According to ML-r²SCAN, Sb₃Mo on top of a-HfO₂, interfacial oxygen 2 nm⁻² (remark: a learned potential made the glass) has an ideal work of separation with unrelaxed surfaces of 1.16 J m⁻².
According to ML-r²SCAN, crystalline WAlN₂ on top of a-SiO₂ (remark: a learned potential made the glass) has an ideal work of separation with unrelaxed surfaces of 1.61 J m⁻².
According to ML-r²SCAN, HfV on top of a-ZrO₂, interfacial oxygen 7 nm⁻² (remark: a learned potential made the glass) has an ideal work of separation with unrelaxed surfaces of 3.46 J m⁻².
At the ML-r²SCAN level, crystalline MoMgN₂ on top of a-HfSiO₄ (remark: a learned potential made the glass) shows an ideal work of separation with unrelaxed surfaces of 1.48 J m⁻².
At the ML-r²SCAN level, AlHf on top of a-Al₂O₃ (remark: a learned potential made the glass) shows an ideal work of separation with unrelaxed surfaces of 2.22 J m⁻².
According to ML-r²SCAN, IrSi on top of a-Al₂O₃ (remark: a learned potential made the glass) has an ideal work of separation with unrelaxed surfaces of 1.61 J m⁻².
At the ML-r²SCAN level, ReW on amorphous HfO2 (remark: a learned potential made the glass) shows an ideal work of separation with unrelaxed surfaces of 2.98 J m⁻².
At the ML-r²SCAN level, Ru₃Lu on top of a-HfSiO₄ (remark: a learned potential made the glass) shows an ideal work of separation with unrelaxed surfaces of 2.09 J m⁻².
At the ML-r²SCAN level, NiSc on top of a-SiO₂ (remark: a learned potential made the glass) shows an ideal work of separation with unrelaxed surfaces of 2.37 J m⁻².
According to ML-r²SCAN, Rh₃Ir on top of a-Al₂O₃ (remark: a learned potential made the glass) has an ideal work of separation with unrelaxed surfaces of 1.37 J m⁻².
According to ML-r²SCAN, Ir₃In on top of a-HfO₂ (remark: a learned potential made the glass) has an ideal work of separation with unrelaxed surfaces of 1.20 J m⁻².
According to ML-r²SCAN, MoV on amorphous HfO2 (remark: a learned potential made the glass) has an ideal work of separation with unrelaxed surfaces of 2.97 J m⁻².
According to ML-r²SCAN, HfMg on top of a-ZrO₂ (remark: a learned potential made the glass) has an ideal work of separation with unrelaxed surfaces of 2.66 J m⁻².
According to ML-r²SCAN, largely disordered BeIr on amorphous HfO2 with 7 O/nm² between them (remark: a learned potential made the glass) has an ideal work of separation with unrelaxed surfaces of 3.61 J m⁻².
At the ML-r²SCAN level, LuCo on top of a-HfO₂ (remark: a learned potential made the glass) shows an ideal work of separation with unrelaxed surfaces of 3.43 J m⁻².
According to ML-r²SCAN, crystalline La₃AlN₄ on top of a-ZrO₂ (remark: a learned potential made the glass) has an ideal work of separation with unrelaxed surfaces of 2.73 J m⁻².